HfSe2O8 (C2/c) was studied in ML-HSE06, where its electronic dielectric constant equals 3.1.